Surrogate-model predictions

film of Pt (111) on NiF<sub>2</sub> (101)
functional: ML-r²SCAN+rVV10
remark: this method failed a lab check: work of separation
work per unit area to separate the interface into two free surfaces: 0.9 J/m^2

Fm-3m Ni(111) on R-3 YI3(0001)
functional: ML-r²SCAN+rVV10
remark: this method failed a lab check: work of separation
work per unit area to separate the interface into two free surfaces: 0.5 J/m^2

film of SrGa<sub>4</sub> (112) on hexagonal La (0001)
functional: ML-r²SCAN+rVV10
work per unit area to separate the interface into two free surfaces: 1.9 J/m^2

film of Sn (100) on Ti (10-10)
functional: ML-r²SCAN+rVV10
work per unit area to separate the interface into two free surfaces: 3.1 J/m^2